A fitted model's guesses for possibly hypothetical materials.

* junction between Ga0.125In0.875P and Ga0.25Al0.75As (substrate: In0.125Ga0.875As(001)): ML-HSE06 + spin-orbit coupling (remark: this method failed a lab check) conduction band offset ΔE_c (positive if lower in In0.875Ga0.125P) 0.4 eV
* Hg0.625Zn0.375Se0.0625Te0.9375/ZnTe on CdS(001): ML-HSE06 + spin-orbit coupling (remark: this method failed a lab check) conduction band offset ΔE_c (positive if lower in Hg0.625Zn0.375Se0.0625Te0.9375) 1.2 eV
* junction between Ge0.75Si0.25 and Ge0.125Si0.875 (substrate: Ge(110)): ML-HSE06 + spin-orbit coupling (remark: this method failed a lab check) conduction band offset ΔE_c (positive if lower in Si0.25Ge0.75) -0.4 eV
* junction between Mg0.8125Zn0.1875S and GaAs (substrate: Si0.59375Ge0.40625(001)): ML-HSE06 + spin-orbit coupling (remark: this method failed a lab check) conduction band offset ΔE_c (positive if lower in Zn0.1875Mg0.8125S) -0.3 eV
* junction between Al0.8125In0.1875N and Mg0.1875Cd0.125Zn0.6875O (substrate: ZnO(10−10)): ML-HSE06 + spin-orbit coupling (remark: this method failed a lab check) conduction band offset ΔE_c (positive if lower in In0.1875Al0.8125N) -0.7 eV
* junction between In0.5625Al0.4375As0.4375P0.5625 and In0.375Al0.625As0.75Sb0.25 (substrate: CdS(110)): ML-HSE06 + spin-orbit coupling (remark: this method failed a lab check) conduction band offset ΔE_c (positive if lower in In0.5625Al0.4375As0.4375P0.5625) 0.2 eV
* junction between Al0.625Ga0.375As0.6875P0.3125 and GaAs (substrate: GaAs(001)): ML-HSE06 + spin-orbit coupling (remark: this method failed a lab check) conduction band offset ΔE_c (positive if lower in Al0.625Ga0.375As0.6875P0.3125) -0.1 eV
* junction between In0.25Al0.75As0.875P0.125 and AlAs (substrate: GaAs(001)): ML-HSE06 + spin-orbit coupling (remark: this method failed a lab check) conduction band offset ΔE_c (positive if lower in In0.25Al0.75As0.875P0.125) -0.1 eV
* junction between InP and Ga0.375Al0.625P (substrate: In0.0625Ga0.9375P(001)): ML-HSE06 + spin-orbit coupling (remark: this method failed a lab check) conduction band offset ΔE_c (positive if lower in InP) 0.2 eV
* In0.375Ga0.625As0.8125Sb0.1875/In0.625Ga0.375As on InP(001): ML-HSE06 + spin-orbit coupling (remark: this method failed a lab check) conduction band offset ΔE_c (positive if lower in In0.375Ga0.625As0.8125Sb0.1875) -0.1 eV
* junction between AlAs and Al0.3125Ga0.6875As0.875Sb0.125 (substrate: Al0.625Ga0.375As(001)): ML-HSE06 + spin-orbit coupling (remark: this method failed a lab check) conduction band offset ΔE_c (positive if lower in AlAs) 0.1 eV
* junction between In0.4375Ga0.5625As0.9375Sb0.0625 and In0.3125Al0.5Ga0.1875As (substrate: GaAs(001)): ML-HSE06 + spin-orbit coupling (remark: this method failed a lab check) conduction band offset ΔE_c (positive if lower in In0.4375Ga0.5625As0.9375Sb0.0625) 0.6 eV